Zr4AlRe7N15 in P63/mmc; ML-r²SCAN; room-temperature resistivity 139 μΩ-cm
Ti3C2 in R-3m; ML-r²SCAN; room-temperature resistivity 26.8 μΩ-cm
YCuAuGe2 in I-4m2; ML-r²SCAN; room-temperature resistivity 18.8 μΩ-cm
Sc3ReC in Pm-3m; ML-r²SCAN; room-temperature resistivity 77 μΩ-cm
Ca2Ni9Au in Cmmm; ML-r²SCAN; room-temperature resistivity 12.3 μΩ-cm
AuPt2 in Fd-3m; ML-PBEsol + SOC; room-temperature resistivity 15.8 μΩ-cm
SrAg2Ge2 in I4/mmm; ML-r²SCAN; room-temperature resistivity 12.3 μΩ-cm
ErPtSn in P-62m; ML-r²SCAN; room-temperature resistivity 30.0 μΩ-cm
Hf2AgZn6 in P6/mmm; ML-r²SCAN; room-temperature resistivity 29.2 μΩ-cm
RhIrSe3 in Pna21; ML-r²SCAN; room-temperature resistivity 75 μΩ-cm
GaAl2 in P4/nmm; ML-GGA-PBEsol; room-temperature resistivity 4.39 μΩ-cm
In34GaBi33O in P1; ML-r²SCAN; room-temperature resistivity 129 μΩ-cm